Estimated by a model fitted to DFT

## orthorhombic Fe₃Al₂Si₄(001) on a tetragonal TiSb₂(110) substrate
surrogate r2SCAN+rVV10 results
interfacial work of separation: 2.42 J/m²

## Fm-3m ErAs(100) on R-3c Al2O3(0001)
surrogate r2SCAN+rVV10 results
remark: this method failed a lab check: work of separation
interfacial work of separation: 1.34 J/m²

## CsCl-type YbIn(111) on a trigonal SrGeTeO₆(0001) substrate
surrogate r2SCAN+rVV10 results
remark: this method failed a lab check: work of separation
interfacial work of separation: 1.97 J/m²

## fcc Pt(100) on a NaTl-type LiGa(100) substrate
surrogate r2SCAN+rVV10 results
interfacial work of separation: 4.27 J/m²

## hexagonal TaSi₂(10-11) on an orthorhombic SnS(100) substrate
surrogate r2SCAN+rVV10 results
remark: this method failed a lab check: work of separation
interfacial work of separation: 1.04 J/m²

## cubic KCl(110) on an orthorhombic RbO(011) substrate
surrogate r2SCAN+rVV10 results
interfacial work of separation: 0.27 J/m²

## cubic Cs₂PtCl₆(111) on a trigonal CaZn₂P₂(0001) substrate
surrogate r2SCAN+rVV10 results
interfacial work of separation: 0.39 J/m²

## hexagonal Ho(0001) on a D022 NbGa₃(101) substrate
surrogate r2SCAN+rVV10 results
interfacial work of separation: 3.21 J/m²

## Im-3m W(110) on R-3m LiPb(10-11)
surrogate r2SCAN+rVV10 results
interfacial work of separation: 2.26 J/m²

## bcc Li(111) on a NaTl-type LiGa(111) substrate
surrogate r2SCAN+rVV10 results
interfacial work of separation: 1.13 J/m²

## hexagonal TaSi₂(10-11) on an InSe(0001) (P6₃/mmc) substrate
surrogate r2SCAN+rVV10 results
remark: this method failed a lab check: work of separation
interfacial work of separation: 0.54 J/m²

## tetragonal Ti₅Se₄(100) on an orthorhombic RuB₂(110) substrate
surrogate r2SCAN+rVV10 results
interfacial work of separation: 1.87 J/m²

## orthorhombic SrH₂(100) on a fluorite CaF₂(110) substrate
surrogate r2SCAN+rVV10 results
interfacial work of separation: 0.82 J/m²

## hexagonal V₂AlC(0001) on a rhombohedral TlSbTe₂(0001) substrate
surrogate r2SCAN+rVV10 results
remark: this method failed a lab check: work of separation
interfacial work of separation: 0.94 J/m²

## tetragonal Ti₄O₅(001) on an orthorhombic BaCl₂(100) substrate
surrogate r2SCAN+rVV10 results
remark: this method failed a lab check: work of separation
interfacial work of separation: 0.61 J/m²

## Fm-3m Ir(110) on P-3m1 ZrS2(0001)
surrogate r2SCAN+rVV10 results
remark: this method failed a lab check: work of separation
interfacial work of separation: 1.9 J/m²

## tetragonal TaO₂(100) on a tetragonal SrNb₄O₆(001) substrate
surrogate r2SCAN+rVV10 results
interfacial work of separation: 1.27 J/m²

## orthorhombic BaCu₂Se₂(101) on a rock-salt LiI(111) substrate
surrogate r2SCAN+rVV10 results
interfacial work of separation: 0.84 J/m²

## Fm-3m YH2(111) on P-6m2 WC(10-10)
surrogate r2SCAN+rVV10 results
interfacial work of separation: 3.14 J/m²

## bcc Ta(110) on a β-W(100) substrate
surrogate r2SCAN+rVV10 results
interfacial work of separation: 5.67 J/m²

## γ′-Cu₃Al(001) on a hexagonal Zr₃Al₃C₅(0001) substrate
surrogate r2SCAN+rVV10 results
interfacial work of separation: 2.68 J/m²

## rhombohedral MgAl₂Se₄(0001) on a tetragonal Sr₃Ti₂O₇(001) substrate
surrogate r2SCAN+rVV10 results
interfacial work of separation: 0.28 J/m²

## cubic VN(100) on a tetragonal HfH₂(112) substrate
surrogate r2SCAN+rVV10 results
interfacial work of separation: 2.38 J/m²

## tetragonal YSi₂(001) on an orthorhombic ScGe(010) substrate
surrogate r2SCAN+rVV10 results
interfacial work of separation: 2.22 J/m²